Estimates from a network trained on simulations for materials that may not exist (not calculations).

With ML-r2SCAN with HSE06 band edges, we obtain for the RuSb/diamond(110) metal-semiconductor junction (remark: this method failed a lab check) an electron barrier of 4.31 eV.
With ML-r2SCAN, we obtain for neutral V_Er in ErRhSi (#62) (Er-rich growth conditions) a formation energy of 3.68 eV.
With ML-r2SCAN+rVV10 with HSE06 band edges, we obtain for Fm-3m LiI(111) on I-4 ZnGa2S4(100) a valence offset (film less substrate) of 2.11 eV.
With ML-r2SCAN, we obtain for the (111) ZrInNi₂Pd₅Pt₃ surface (#225) a work function of 4.68 eV.
Calculations on Cs11K3Al2F20 (P21) with ML-r2SCAN yield a static dielectric constant of 8.1.
Calculations on the junction between NaSbO₃ and LaScO₃, strained to LaScO₃ (001) with an ML model of a dielectric-dependent hybrid+SOC (remark: this method failed a lab check) yield a hole barrier from the first layer into the second of -0.43 eV.
With ML-RPBE, we obtain for the (101̄3) Hf₂Mo₃S₄ surface (#164) an adsorption energy of H by RPBE of -0.36 eV.
With ML-r2SCAN, we obtain for Al–Y–O–N glass (39.1 at.% Al, 2.1 at.% Y, 52.9 at.% O and 5.9 at.% N) (remark: a learned potential made the glass) a formation energy of -2.93 eV/atom.
Calculations on Zr₄TlC₂Bi₃ (#166) with ML-r2SCAN yield a bulk modulus of 55 GPa.
With ML-r2SCAN with HSE06 band edges, we obtain for the LaS/GaN(0001) metal-semiconductor junction (remark: this method failed a lab check) an electron barrier of 0.26 eV.
With ML-r2SCAN, we obtain for CaYZn₂ (#225) a plasma frequency of 4.97 eV.
With ML-r2SCAN+rVV10, we obtain for ZrSiTe/monolayer GaSe a unrelaxed work of separation of 0.25 J/m².
Calculations on Ti₃Ni₃Bi₃Sb (#15) with ML-HSE06 yield an estimated band gap of 0.52 eV.
Calculations on Fm-3m TaC(100) on Cmcm NaAlF4(010) with ML-r2SCAN+rVV10 (remark: this method failed a lab check) yield a work of separation of 0.39 J/m².
With ML-r2SCAN, we obtain for Zn9Hg3Te8S4 (P-43m) a formation energy of -0.54 eV/atom.
With ML-r2SCAN+rVV10 with HSE06 band edges, we obtain for the Zn(0001)–K-ended cubic perovskite-type KMgF₃(001) interface an electron barrier of 4.86 eV.